Approximate values from a learned model for materials that may not exist (not calculations):

## InxGa1−xAs (x = 0.875)/In0.125Al0.1875Ga0.6875Sb heterostructure, strained to In0.0625Al0.9375Sb (001)
ML-HSE06 + spin-orbit coupling results
remark: this method failed a lab check
Ec(In0.125Al0.1875Ga0.6875Sb) - Ec(In0.875Ga0.125As): 0.97 eV

## In0.3125Ga0.6875As/AlP on InP(001)
ML-HSE06 + spin-orbit coupling results
remark: this method failed a lab check
Ec(AlP) - Ec(In0.3125Ga0.6875As): 0.22 eV

## AlxGa1−xSb (x = 0.6875)/In0.25Al0.75As0.6875Sb0.3125 heterostructure, strained to InP (001)
ML-HSE06 + spin-orbit coupling results
remark: this method failed a lab check
Ec(In0.25Al0.75As0.6875Sb0.3125) - Ec(Al0.6875Ga0.3125Sb): 0.01 eV

## In0.125Al0.6875Ga0.1875As0.875P0.125/In0.25Al0.6875Ga0.0625As on GaAs(110)
ML-HSE06 + spin-orbit coupling results
remark: this method failed a lab check
Ec(In0.25Al0.6875Ga0.0625As) - Ec(In0.125Al0.6875Ga0.1875As0.875P0.125): -0.06 eV